Surrogate-model predictions

| Crystal | Method | Remark | Result |
|---|---|---|---|
| C2/m Ni3Sn4(001) on P4/nmm LaCuOSe(102) | ML-estimated r2SCAN+rVV10 | this method failed a lab check: work of separation | work of separation per unit area 1.16 J/m^2 |
| MoP (10-11) covered by Ti (10-10) | ML-estimated r2SCAN+rVV10 | - | work of separation per unit area 4.77 J/m^2 |
| MgH2 (101) covered by KBiS2 (10-14) | ML-estimated r2SCAN+rVV10 | - | work of separation per unit area 0.58 J/m^2 |
| rhombohedral InSe (0001) covered by YB4 (110) | ML-estimated r2SCAN+rVV10 | this method failed a lab check: work of separation | work of separation per unit area 1.03 J/m^2 |
| Pnma TiSi(110) on I41/amd YSi2(101) | ML-estimated r2SCAN+rVV10 | - | work of separation per unit area 2.28 J/m^2 |
| Sc2Si2O7 (110) covered by ThTe (111) | ML-estimated r2SCAN+rVV10 | this method failed a lab check: work of separation | work of separation per unit area 1.51 J/m^2 |
| TaC (110) (rock salt type)–CuZn (110) interface | ML-estimated r2SCAN+rVV10 | this method has passed no lab check, and failed one on pairs that react | interface separation energy 3.44 J/m^2 |
| CaMoO4 (001) covered by Ta4AlC3 (0001) | ML-estimated r2SCAN+rVV10 | this method failed a lab check: work of separation | work of separation per unit area 1.81 J/m^2 |
| BiOF (001) covered by monoclinic BiVO4 (010) | ML-estimated r2SCAN+rVV10 | - | work of separation per unit area 0.69 J/m^2 |
| RbI (100) covered by NbRh3 (100) | ML-estimated r2SCAN+rVV10 | this method failed a lab check: work of separation | work of separation per unit area 0.84 J/m^2 |
| KO (110) covered by TmAu (100) | ML-estimated r2SCAN+rVV10 | this method failed a lab check: work of separation | work of separation per unit area 2.07 J/m^2 |
| P63/mmc PtSb(10-10) on Fm-3m Al(100) | ML-estimated r2SCAN+rVV10 | - | work of separation per unit area 1.42 J/m^2 |
| InS (010) covered by FePd (001) | ML-estimated r2SCAN+rVV10 | this method failed a lab check: work of separation | work of separation per unit area 2.53 J/m^2 |
| tetragonal GeO2 (110) covered by LaRh (111) | ML-estimated r2SCAN+rVV10 | this method failed a lab check: work of separation | work of separation per unit area 2.24 J/m^2 |
| CaCd2As2 (0001) covered by BaNbO3 (111) | ML-estimated r2SCAN+rVV10 | this method failed a lab check: work of separation | work of separation per unit area 1.42 J/m^2 |
| Pm-3m YZn(100) on R-3c Ti2O3(0001) | ML-estimated r2SCAN+rVV10 | - | work of separation per unit area 2.41 J/m^2 |
| SrMg2As2 (0001) covered by Se (10-10) | ML-estimated r2SCAN+rVV10 | - | work of separation per unit area 0.56 J/m^2 |
| LiF (100) covered by Pt2Si (101) | ML-estimated r2SCAN+rVV10 | this method failed a lab check: work of separation | work of separation per unit area 0.34 J/m^2 |
| Fm-3m Au(111) on P63/mmc AgCoO2(0001) | ML-estimated r2SCAN+rVV10 | this method failed a lab check: work of separation | work of separation per unit area 2.22 J/m^2 |
| BaO2H2 (001) covered by TaAs (103) | ML-estimated r2SCAN+rVV10 | this method failed a lab check: work of separation | work of separation per unit area 0.65 J/m^2 |
| BAs (110) covered by Fe (100) | ML-estimated r2SCAN+rVV10 | this method failed a lab check: work of separation | work of separation per unit area 3.24 J/m^2 |
| BeSiN2 (010) covered by Ti3O (10-10) | ML-estimated r2SCAN+rVV10 | this method failed a lab check: work of separation | work of separation per unit area 3.8 J/m^2 |
| Pm-3m NdB6(111) on P3121 Se(10-10) | ML-estimated r2SCAN+rVV10 | this method failed a lab check: work of separation | work of separation per unit area 0.99 J/m^2 |
| Im-3m Cr(100) on P63/mmc AuSn(0001) | ML-estimated r2SCAN+rVV10 | - | work of separation per unit area 3.01 J/m^2 |
| Im-3m W(110) on P-1 Te3SeO8(001) | ML-estimated r2SCAN+rVV10 | this method failed a lab check: work of separation | work of separation per unit area 2.09 J/m^2 |
| Pm-3m Ti3AlN(111) on R-3m GaGeTe(0001) | ML-estimated r2SCAN+rVV10 | this method failed a lab check: work of separation | work of separation per unit area 1.03 J/m^2 |
| P63mc BeO(0001)B on R-3c NdAlO3(0001) | ML-estimated r2SCAN+rVV10 | - | work of separation per unit area 1.94 J/m^2 |
| P4/mmm FePt(101) on Pm-3m MgAu(111) | ML-estimated r2SCAN+rVV10 | - | work of separation per unit area 2.56 J/m^2 |
| Cmc21 Sr2Nb2O7(010) on P4/nmm PrOI(001) | ML-estimated r2SCAN+rVV10 | - | work of separation per unit area 0.26 J/m^2 |
| CaHBr (001) covered by FeNi3 (100) | ML-estimated r2SCAN+rVV10 | this method failed a lab check: work of separation | work of separation per unit area 0.34 J/m^2 |
| Li2S (110) covered by ZnF2 (100) | ML-estimated r2SCAN+rVV10 | - | work of separation per unit area 1.26 J/m^2 |
| LuPd (110) covered by In (110) | ML-estimated r2SCAN+rVV10 | - | work of separation per unit area 1.94 J/m^2 |